formula	space group	functional	ionic contribution to the dielectric constant
Sc3B7S2O13	R3m	ML-r2SCAN	5.4